Estimates for ideal, clean interfaces

| formula | method | remark | result |
|---|---|---|---|
| LuIr₂(110)/Ca₂Nb₂O₇(110) | estimated r2SCAN+rVV10 | this method failed a lab check: work of separation | ideal work of separation (W_sep) 1.61 J/m^2 |
| Fm-3m Au(111) on P63/mmc Ti2GaN(0001) | estimated r2SCAN+rVV10 | - | ideal work of separation (W_sep) 4.8 J/m^2 |
| YB₂(101̄1)/W₅Si₃(100) | estimated r2SCAN+rVV10 | - | ideal work of separation (W_sep) 2.74 J/m^2 |
| Co(0001)/B-terminated ScB₂(0001) interface | estimated r2SCAN+rVV10 | this method has passed no lab check, and failed one on pairs that react | separation work 5.38 J/m^2 |